Machine-learning estimates, not calculations

## hexagonal LaCu2(0001) on CsCl-type NdCd(111)
ML-predicted r2SCAN+rVV10 results
work of interfacial separation: 2.39 J m⁻²

## Fm-3m Ni(111) on P4mm BaTiO3(100)
ML-predicted r2SCAN+rVV10 results
remark: this method failed a lab check: work of separation
work of interfacial separation: 1.56 J m⁻²

## P42/mnm TaO2(100) on Fm-3m Rh2P(110)
ML-predicted r2SCAN+rVV10 results
work of interfacial separation: 0.99 J m⁻²

## P63/mmc Ti(0001) on Pm-3n V3Sb(100)
ML-predicted r2SCAN+rVV10 results
work of interfacial separation: 4.38 J m⁻²

## Pt(111) on N-ended TaN(11−21) (ε-TaN structure)
ML-predicted r2SCAN+rVV10 results
remark: this method has passed no lab check, and failed one on pairs that react
work of separation (WoS): 3.3 J m⁻²

## orthorhombic FeB(001) on tetragonal RbAlF4(100)
ML-predicted r2SCAN+rVV10 results
remark: this method failed a lab check: work of separation
work of interfacial separation: 0.44 J m⁻²

## P6/mmm MgB2(10-11) on P6/mmm LaCu2(10-11)
ML-predicted r2SCAN+rVV10 results
work of interfacial separation: 2.27 J m⁻²

## SrHfO3(001) covered by Sc(0001)
ML-predicted r2SCAN+rVV10 results
remark: this method failed a lab check: a work of adhesion's change between two substrates
work of separation (WoS): 2.17 J m⁻²

## orthorhombic BiTi8O7(010) on cubic NbO(100)
ML-predicted r2SCAN+rVV10 results
work of interfacial separation: 2.84 J m⁻²

## tetragonal Cu2WS4(001) on cubic K2SiF6(110)
ML-predicted r2SCAN+rVV10 results
work of interfacial separation: 0.17 J m⁻²

## P63/mmc TaS2(0001) on I41/amd BaCu2O2(001)
ML-predicted r2SCAN+rVV10 results
remark: this method failed a lab check: work of separation
work of interfacial separation: 1.09 J m⁻²

## Im-3 IrP3(110) on Fd-3m Si(100)
ML-predicted r2SCAN+rVV10 results
work of interfacial separation: 2.42 J m⁻²

## orthorhombic perovskite SrRuO3(010) on trigonal TiTe2(0001)
ML-predicted r2SCAN+rVV10 results
work of interfacial separation: 0.77 J m⁻²

## hexagonal Mg(0001) on cubic BaSe(100)
ML-predicted r2SCAN+rVV10 results
remark: this method failed a lab check: work of separation
work of interfacial separation: 0.42 J m⁻²

## rutile IrO2(110) on orthorhombic MgB4(101)
ML-predicted r2SCAN+rVV10 results
remark: this method failed a lab check: work of separation
work of interfacial separation: 3.37 J m⁻²

## cubic Mo3Ge(100) on tetragonal Ba2HfS4(001)
ML-predicted r2SCAN+rVV10 results
remark: this method failed a lab check: work of separation
work of interfacial separation: 1.62 J m⁻²

## cubic ZrIr3(100) on tetragonal Sn(110)
ML-predicted r2SCAN+rVV10 results
work of interfacial separation: 3.97 J m⁻²

## P3121 BaZnO2(01-12) on F-43m LiAlGe(110)
ML-predicted r2SCAN+rVV10 results
work of interfacial separation: 1.24 J m⁻²

## P-3m1 SiTe2(10-10) on Pm-3m CuAu3(110)
ML-predicted r2SCAN+rVV10 results
work of interfacial separation: 1.24 J m⁻²

## cubic LaPd3(110) on rhombohedral TlBiS2(10-14)
ML-predicted r2SCAN+rVV10 results
remark: this method failed a lab check: work of separation
work of interfacial separation: 1.73 J m⁻²

## tetragonal TlAlF4(001) on pyrochlore La2Sn2O7(100)
ML-predicted r2SCAN+rVV10 results
work of interfacial separation: 1.34 J m⁻²

## P6/mmm YCu5(11-21) on Pmmm KAuO2(001)
ML-predicted r2SCAN+rVV10 results
remark: this method failed a lab check: work of separation
work of interfacial separation: 0.34 J m⁻²

## cubic LuRh2(111) on tetragonal CoGa3(111)
ML-predicted r2SCAN+rVV10 results
work of interfacial separation: 3.46 J m⁻²

## cementite-type Cr3C(010) on monoclinic TaAs2(20-1)
ML-predicted r2SCAN+rVV10 results
work of interfacial separation: 4.18 J m⁻²

## cubic Rb2TeCl6(100) on rhombohedral GaF3(10-14)
ML-predicted r2SCAN+rVV10 results
work of interfacial separation: 0.4 J m⁻²

## LaPO4(001) covered by Ga(010)
ML-predicted r2SCAN+rVV10 results
remark: this method failed a lab check: a work of adhesion's change between two substrates
work of separation (WoS): 0.6 J m⁻²

## Fm-3m Rh(111) on Pm-3m LiTl(100)
ML-predicted r2SCAN+rVV10 results
work of interfacial separation: 2.8 J m⁻²

## R-3m Ti8C5(01-12) on P-3m1 Ta2C(10-10)
ML-predicted r2SCAN+rVV10 results
work of interfacial separation: 4.42 J m⁻²

## hexagonal YB2(11-20) on tetragonal TiAlN2(001) [rock salt (100)]
ML-predicted r2SCAN+rVV10 results
work of interfacial separation: 2.27 J m⁻²

## fcc Cu(100) on orthorhombic Ba5Sb4(100)
ML-predicted r2SCAN+rVV10 results
remark: this method failed a lab check: work of separation
work of interfacial separation: 1.65 J m⁻²

## cubic YSb(100) on cubic InP(110)
ML-predicted r2SCAN+rVV10 results
remark: this method failed a lab check: work of separation
work of interfacial separation: 0.61 J m⁻²

## rhombohedral Ga2O3(01-12) on tetragonal BaWO4(101)
ML-predicted r2SCAN+rVV10 results
work of interfacial separation: 0.8 J m⁻²